Learned estimates of DFT results

Calculations on HfTiSnC (space group P6₃mc, hexagonal) with ML-r2SCAN yield a compression modulus of 144 GPa.